Machine-learning estimates, not calculations

With ML-estimated r2SCAN+rVV10, we obtain for Ibam SiS2(010) on R-3m NaN3(01-12) an ideal work of separation (W_sep) of 0.21 J m⁻².
Calculations on the chromium(100)/silver(111) interface with ML-estimated r2SCAN+rVV10 yield an ideal work of separation (W_sep) of 2.25 J m⁻².